Estimates, from a fitted model

For each compound: ML-estimated dielectric constant ε_∞; ML-estimated fundamental gap [eV]; ML-estimated Debye temperature [K]; ML-estimated volume per atom [Å³]; ML-estimated thermal conductivity [W/mK]
Ca₂Mg₂Fe₁₂O₂₂ (calcium magnesium iron oxide) [R3̄m, no. 166]: 5.2 1.93 565 10.7 5.6
W₂O₇Nd₂: 5.6 0.41 410 12.9 3.29
Ba3TeO5Br2 [Pnma]: 3.23 3.64 228 22 1.13
FeB₂O₄: 3.13 3.71 757 8.6 8.1
Cs₂SnS₃ (cesium tin sulfide): 3.71 3.03 138 36 0.76
GeSi₂: 12.6 1.03 505 21 75
Ba0.9Zn0.1Cu4S3: 8.0 1.62 272 18.2 0.69
YAu3O6 [C2]: 6.3 1.93 310 13.1 5.6
MnPdPt2O6: 8.4 1.17 351 11.4 7.9
SrTi₄Ni₃O₁₂ (strontium titanium nickel oxide): 5.6 2.23 629 10.3 2.90
Ca₃La₂Fe₄O₁₂ (calcium lanthanum iron oxide) [Pna2₁, no. 33]: 4.96 2.17 485 12.2 3.35
Rb₃VTe₃F₂₀: 2.33 3.42 191 16.8 0.73
K5MoNO4: 2.97 2.78 259 19.7 1.32
KAlS₂N₄: 3.47 3.50 301 18.2 3.27
Cd₂C₃Br₇: 3.61 3.67 134 27 0.97
Rb₂CoS₂ (rubidium cobalt sulfide): 3.63 2.30 191 29 1.44
Si₃(YbO₃)₄: 3.12 4.27 464 12.3 4.88
LiO3Cl: 2.49 8.09 352 12.7 1.71
Cs3Ce6SeBr21Cl4: 3.23 2.98 133 35 0.53
Zr₂Ga₂ZnSe₈ (zirconium gallium zinc selenide): 7.4 1.48 227 25 1.01
La₂Cu₂Se₂O₃: 7.1 1.58 281 17.0 2.40
CH₀.₀₃O₀.₉₇: 2.00 7.00 130 18.2 3.83
AgGeNbO₅ [C2/c, no. 15]: 4.52 3.26 352 12.7 1.47
Sm2S3O12: 2.77 6.88 353 14.0 1.98